Machine-learning estimates, not calculations

The 1NN complex of As on the Hf sublattice with Lu substituting for Hf in m-HfO2 was studied in ML-estimated HSE06, where its binding energy with pair and constituents neutral equals 3.46 eV.
F at an interstitial site immediately neighbouring an empty O lattice site in beta-Ga2O3 (C2/m) was studied in ML-predicted HSE06, where its binding energy (positive if they attract) (between neutral defects) equals 2.28 eV.
The nearest-neighbour configuration of a single O interstitial and P occupying one Al site in rhombohedral LaAlO3 was studied in estimated HSE06, where its binding energy of the +3 complex equals -0.22 eV.
Al substituting for Ga next to substitutional Cl on the N sublattice in wurtzite GaN (P63mc) was studied in ML-predicted HSE06, where its binding energy associated with Al_Ga(0) + Cl_N(0) → Al_Ga–Cl_N(0) equals 0.15 eV.
Within surrogate HSE06, a Li atom at an interstitial site beside Al replacing a C atom in diamond is found to have a binding energy (attraction positive) for Al_C(0) + Li_i(+1) → Al_C–Li_i(+1) of 1.33 eV.
A complex of Sn replacing a Ge atom and a Na_i interstitial in diamond-cubic Ge (Fd-3m) was studied in ML-HSE06, where its energy lowering upon pairing, Sn_Ge(0) + Na_i(+1) → Sn_Ge–Na_i(+1) equals 0.04 eV.
F on As's site next to a vacancy of Ga in CuAu-I ordered InGaAs2 (P-4m2) (an ordered alloy) was studied in ML-estimated HSE06, where its binding energy of the complex formed via F_As(+2) + v_Ga(-3) → F_As–v_Ga(-1) equals 2.74 eV.
Within ML-predicted HSE06, a single N interstitial and Ge occupying one Si site side by side in α-quartz SiO2 is found to have an energy lowering upon pairing, Ge_Si(0) + N_i(0) → Ge_Si–N_i(0) of 0.12 eV.